According to ML-r²SCAN, Y₃S₂Ag (space group P4/mmm, #123) has an interband ε2 (1.25 eV) of 16.5. At the ML-r²SCAN level, Os₃PdAg₂ (space group C2/c, #15) shows a density of 16.0 g/cm³. According to ML-r²SCAN, MnHfN (space group P4/nmm, #129) has a lowest plasma frequency of 1.66 eV. At the ML-r²SCAN level, TmMg (space group Pm-3m, #221) (remark: probably metallic, and in good metals electrons carry most of the heat) shows a minimum lattice thermal conductivity of 0.494 W/(m K). At the ML-r²SCAN level, a neutral vacancy on the oxygen sublattice in CaSi₄O₉ (space group P-6c2, #188) (in the oxygen-rich limit) shows a change of net moment of 0.00 μB. At the ML-r²SCAN level, ordered Mg₀.₁₂₅Cd₀.₈₇₅BeO₂ (space group I-4, #82) shows a vibrational free energy (1000 K) of -174 meV/atom. According to ML-r²SCAN, CsUO₃F (space group P2₁/m, #11) has a strongest infrared line of 564 cm-1. According to ML-r²SCAN+rVV10, NaTlCl4 (space group I41/a) has a zero point energy of 25.2 meV/atom. According to ML-r²SCAN+rVV10 with HSE06 band edges, the pyrite-type PtAs₂(100)/orthorhombic Y₃TaO₇(100) heterojunction has a conduction offset (film less substrate) of -1.92 eV. According to ML-r²SCAN+rVV10, ordered Ba₀.₅Sr₀.₅Te₂ (space group P-4, #81) (at T = 300 K) has a median lifetime (heat carriers) of 7.5 ps. At the ML-r²SCAN level, Ti6Nb5Co6O9 (space group P1) shows a vibrational free energy (1000 K) of -248 meV/atom. According to ML-r²SCAN, Tl₆Ge₂O₇ (space group P-3, #147) has a universal anisotropy index of 0.83.